Calculated results with some random noise added

- diamond cubic Si [Fd-3m], Ga on Si's site next to interstitial Fe: approximate HSE06 binding energy (positive if they attract) (Ga_Si(-1) + Fe_i(+1) → Ga_Si–Fe_i(0)) 0.93 eV
- wurtzite AlN, Ge–C complex (Ge_Al–C_N): approximate HSE06 binding energy (positive if they attract) (Fermi level at the conduction band's bottom) -0.32 eV
- low quartz (SiO2), S–Hf complex (S_O–Hf_Si): approximate HSE06 (remark: some electrons of Hf_Si–S_O(-2) may be the host's own; the host may rearrange around Hf_Si–S_O(-2)) binding energy (positive if they attract) (Hf_Si(-1) + S_O(0) + e⁻ → Hf_Si–S_O(-2)) 1.53 eV
- ferroelectric orthorhombic HfO2, Ta–C complex (Ta_Hf–C_O): approximate HSE06 (remark: C_O–Ta_Hf(+7) may not be converged; the host may rearrange around C_O(+6); C_O(+6) may not be converged) binding energy (positive if they attract) (C_O(+6) + Ta_Hf(+1) → C_O–Ta_Hf(+7)) -1.46 eV
- 3C-SiC, vacancy–C complex (V_Si–C_Si): approximate HSE06 (remark: C_Si–v_Si(+1) can rearrange into a lower defect; C_Si–v_Si can rearrange into a lower defect; v_Si(+1) can rearrange into a lower defect; v_Si can rearrange into a lower defect) binding energy (positive if they attract) (Fermi level at the valence band's top) 1.29 eV
- wurtzite GaN [P6_3mc], vacancy–vacancy complex (V_N–V_Ga): approximate HSE06 binding energy (positive if they attract) (v_Ga(-1) + v_N(+1) → v_Ga–v_N(0)) 2.48 eV
- β-Ga2O3 [C2/m], Sn–C complex (Sn_Ga–C_O): approximate HSE06 (remark: C_O–Sn_Ga(+5) may not be converged) binding energy (positive if they attract) (C_O(+4) + Sn_Ga(+1) → C_O–Sn_Ga(+5)) -1.48 eV
- HfZrO4 [Pc], F–C complex (F_O–C_O), chemically ordered alloy: approximate HSE06 binding energy (positive if they attract) (C_O(-2) + F_O(0) → C_O–F_O(-2)) 0.42 eV
- C [Fd-3m], H–Be complex (H_i–Be_C): approximate HSE06 binding energy (positive if they attract) (Fermi level at the conduction band's bottom) 0.1 eV
- monoclinic ZrO2 [P2_1/c], Mg–Hf complex (Mg_Zr–Hf_Zr): approximate HSE06 binding energy (positive if they attract) (between neutral defects) 0.37 eV
- alpha-Al2O3 [R-3c], La on Al's site next to Mg on Al's site: approximate HSE06 binding energy (positive if they attract) (between neutral defects) 0.97 eV
- zinc-blende SiGe [F-43m], C–C complex (C_Si–C_Si), chemically ordered alloy: approximate HSE06 (remark: C_Si–C_Si can rearrange into a lower defect; C_Si(0) can rearrange into a lower defect) binding energy (positive if they attract) (C_Si(0) + C_Si(0) → C_Si–C_Si(0)) 0.27 eV
- hexagonal BN, Si–O complex (Si_B–O_N): approximate HSE06 binding energy (positive if they attract) (O_N(+1) + Si_B(-1) → O_N–Si_B(0)) 2.08 eV
- zinc-blende GaAs, Cu–As complex (Cu_Ga–As_Ga): approximate HSE06 binding energy (positive if they attract) (As_Ga(+2) + Cu_Ga(-1) → As_Ga–Cu_Ga(+1)) 0.97 eV
- 2H-WSe2 [P6_3/mmc], Nb–N complex (Nb_W–N_Se): approximate HSE06 binding energy (positive if they attract) (Fermi level at the valence band's top) 0.87 eV
- β-Si3N4, Ti–C complex (Ti_Si–C_N): approximate HSE06 binding energy (positive if they attract) (C_N(-1) + Ti_Si(0) → C_N–Ti_Si(-1)) -0.12 eV